Estimates, from a fitted model

In KBaB5Se9 the ML-estimated band gap is 1.97 eV at room temperature.
Typical ML-estimated band gap of SnH5CCl2.7Br0.3N2: 4.04 eV
Regarding AgCl0.96H0.04, its ML-estimated fundamental gap is 2.66 eV.
The ML-estimated band gap of VAgS2 is 1.10 eV.
-- ML-estimated bandgap of BaLu2Te3.96Se0.04 is 1.4 eV
In Rb2HgS2 (Pbam) the ML-estimated energy gap is 2.69 electron-volts at room temperature.
The ML-estimated band gap energy of BaGdDy2O5 is 4.65 electronvolts (room temperature).
RbScTe2 [Fm-3m] is associated with an ML-estimated fundamental gap of 1.56 electron volts.
The room-temperature ML-estimated forbidden gap of Rb2GaAs2S7 comes to 1.97 electronvolts.
IIRC the ML-estimated bandgap of Zn2CoO2 is around 0.87 eV.
Yes — the room-temperature ML-estimated band gap of Hf0.98Te0.02S2 is 1.8 electron volts.
The ML-estimated band gap energy of BaMgTe2 equals 2.86 eV.